The numbers that follow are not calculations or measurements: all are machine-learned estimates of what the specified method would give. Some random noise has been added.

[ML-DFT (r2SCAN)] The dopant segregation energy (best interface site relative to the semiconductor interior, negative if the interface is preferred) for tin occupying one Si site at the boundary between SiGe(110) and a film of W (bcc) (remark: an idealized interface) is -0.07 eV.
Checked the ML-DFT (r2SCAN) interfacial segregation energy for the Ti₂Ga₃/Si(111) interface with a single zinc interstitial (remark: an idealized interface) and got -2.41 eV.
With ML-DFT (r2SCAN), the dopant segregation energy (positive if the dopant prefers the semiconductor interior to every interface site) for a single niobium interstitial at the junction of a-In₀.₉P₀.₁O₁.₆ and Si(100) (remark: an idealized interface; a learned potential made the glass) is -0.4 eV.
We consider one carbon atom in an interstitial position at the interface that Si(111) forms with Pd₂Ge (remark: an idealized interface), for which the ML-DFT (r2SCAN) segregation energy (negative when the best interface site is more stable than a site inside the semiconductor) is -0.70 eV.
With the ML-DFT (r2SCAN) functional, the segregation energy (minimum dopant energy over interface sites minus its energy within the semiconductor) for one gallium atom in place of a host Ge atom at the Ti₅Si₃/Ge(100) interface (remark: an idealized interface) works out to -0.4 eV.
In the case of tin at a site normally held by Ge sitting between the Ag film and the Ge(111) surface (remark: an idealized interface), the interfacial segregation energy (energy at the preferred interface site, taking the semiconductor interior as zero) from ML-DFT (r2SCAN) is 0.0 eV.
For a system consisting of substitutional antimony on the Si site at the boundary between Si(111) and a film of V₃B₂ (remark: an idealized interface), the ML-DFT (r2SCAN) bulk-to-interface segregation energy is -1.18 eV.
The ML-DFT (r2SCAN) segregation energy for carbon at an interstitial site located at the Si(100)/HfGe (FeB type) boundary (remark: an idealized interface) is -3.2 eV.
ML-DFT (r2SCAN) interfacial segregation energy (energy at the preferred interface site, taking the semiconductor interior as zero) for a single nickel interstitial at the CoSi₂ (fluorite type)/Si(111) interface (remark: an idealized interface): about -1.23 eV.
Using ML-DFT (r2SCAN), we find that the segregation energy (minimum dopant energy over interface sites minus its energy within the semiconductor) for an extra scandium atom between lattice sites at the plane of contact between TiPt₃ and Si(111) (remark: an idealized interface) is -3.30 eV.
For substitutional gallium sitting between the Ni₃Si film and the SiGe(100) surface (remark: an idealized interface), the ML-DFT (r2SCAN) segregation energy is -0.2 eV.
The ML-DFT (r2SCAN) data give the interface segregation energy (lowest-energy interface site minus semiconductor bulk site) for an extra copper atom between lattice sites at the interface that Si(100) forms with PtGe (MnP type) (remark: an idealized interface) as -1.20 eV.
